Estimates from a network trained on simulations for real and hypothetical materials

When the (001) surface of Ca5NTe4 [C2/m] is calculated with ML-r2SCAN meta-GGA, the work function φ is 3.8 eV. We ran ML-r2SCAN+rVV10 on Al-terminated 211 MAX-type Nb2AlC(0001) with an iridium(001) overlayer (remark: this method failed a lab check) and found that its work of separation (WoS) is 5.6 J/m^2. When copper dissolved at low concentration in Ga [Fd-3m] is calculated with ML-r2SCAN meta-GGA, the solution energy relative to the elemental solute is 0.3 eV. We ran ML-r2SCAN meta-GGA on a-Mo–Fe–N (20 at.% Mo, 18 at.% Fe and 62 at.% N) (remark: a learned potential made the glass) and found that its ΔEf is -0.1 eV atom⁻¹. When amorphous Ge32Sb24Ga11Se33 is calculated with ML-r2SCAN+D3 (remark: a learned potential made the glass), the formation energy E_f is -0.1 eV atom⁻¹. When zirconium titanium platinum nitride (Zr3TiPt2N) [Fd-3m] is calculated with ML-r2SCAN meta-GGA, the K0 is 195 GPa. We ran an ML model of the study of adsorption in HSE06 (starting from r2SCAN's structures) on GeIn4Pd56Pt3(010) surface [Amm2] and found that its nitrogen adsorption energy calculated with the HSE06 hybrid functional is 0.7 eV. We ran ML-r2SCAN meta-GGA on O10SiSnSrV2 [Pmmn] and found that its effective mass of electrons is 6 m_0. When potassium gold arsenide (K2AuAs) [Cmcm] is calculated with ML-r2SCAN meta-GGA, the static k value is 12. When Y-doped Ta at 600 K is calculated with ML-r2SCAN meta-GGA, the free energy change per solute atom on segregation from the bulk to grain boundaries is -1.0 eV. We ran ML-r2SCAN+rVV10 on Pb(001) on BeO(10−10) (wurtzite structure) (remark: this method failed a lab check) and found that its work of separation (WoS) is 0.3 J/m^2. When amorphous Ge17Se50Ti33 is calculated with ML-r2SCAN meta-GGA (remark: a learned potential made the glass), the static dielectric constant is 20. We ran ML-r2SCAN and r2SCAN+rVV10 on PSbSnZn [Cc] and found that its static k value is 16. We ran ML-r2SCAN meta-GGA on amorphous titanium zirconium indium oxide (Zr/(Ti+Zr+In) = 0.13, In/(Ti+Zr+In) = 0.03) (remark: a learned potential made the glass) and found that its static dielectric constant is 31. When LiYCu2As2 [P-3m1] is calculated with ML-HSE06 hybrid DFT, the predicted bandgap is 0.0 eV. When Ca4Li16Mn10O11S30Si8 [C2] is calculated with ML-r2SCAN+U, the shear modulus G is 25 GPa. When the (11-20) surface plane of bismuth gold telluride (BiAuTe) [P3m1] is calculated with ML-r2SCAN+rVV10, the work function φ is 4.5 eV. When anti-CdI2-type tantalum hemicarbide (01−12) with a copper(001) overlayer is calculated with ML-r2SCAN+rVV10 (remark: this method failed a lab check), the work of separation (WoS) is 3.5 J/m^2. When NiAs on AlN(0001) is calculated with ML-r2SCAN with HSE06 band edges (remark: this method failed a lab check), the barrier height ΦBn is 2.2 eV. We ran ML-HSE06 hybrid DFT on titanium chromium germanide (Ti4Cr2Ge5) [Ibam] and found that its predicted bandgap is 0.0 eV. When RbLaZnS3 [Cmcm] is calculated with ML-r2SCAN+rVV10, the effective hole mass is 1.7 m_0. When the aluminum(100) (Fm-3m)/zinc tungstate (110) (P2/c) interface is calculated with ML-r2SCAN+rVV10 with HSE06 band edges (remark: this method failed a lab check), the barrier height ΦBn is 0.3 eV. When amorphous Ge42In15Se43 is calculated with ML-r2SCAN+rVV10 (remark: a learned potential made the glass), the ΔEf is -0.2 eV atom⁻¹. We ran ML-r2SCAN+rVV10 with HSE06 band edges on single-layer MoSi2N4 in contact with tantalum nitride (100) (remark: this method failed a lab check) and found that its barrier height ΦBn is -0.1 eV.